Machine-learning estimates, not calculations

monoclinic ZrO2, Fe on Zr's site next to interstitial C
functional: surrogate HSE06
remark: shallow levels aren't counted
transition level below conduction band (+4/+3): 4.79 eV

SiGe, ordered as zinc blende (the real alloy is random), N on Ge's site next to interstitial Co
functional: ML-estimated HSE06
complex binding energy, N_Ge(-1) + Co_i(+1) → N_Ge–Co_i(0): 1.27 eV

tetragonal SrTiO3, Ti atom occupying an O site beside a N_O substitution
functional: ML-HSE06
energy gain upon N_O(-1) + Ti_O(0) → N_O–Ti_O(-1): 0.45 eV

diamond (C), rhenium in place of one carbon atom paired with substitutional rhenium on the carbon sublattice
functional: ML-HSE06
remark: shallow levels aren't counted
0/-1 thermodynamic level (from VBM): 4.87 eV

Al2O3 (space group R-3c), manganese migration by the vacancy mechanism, corundum, on Al's site, paired with a vacancy of Al, charge -1
functional: ML-estimated HSE06
activation energy for migration: 2.75 eV

rock-salt MgO, cadmium substituting for magnesium paired with a chlorine interstitial
functional: estimated HSE06
fixed-charge binding energy (q = -1): 0.37 eV

SiO2 (space group P3221), +1 state of the B interstitial, α-quartz
functional: estimated r2SCAN
migration enthalpy: 1.67 eV

3C-silicon carbide, interstitial vanadium diffusion, q = +1
functional: estimated DFT (r2SCAN)
migration barrier: 2.77 eV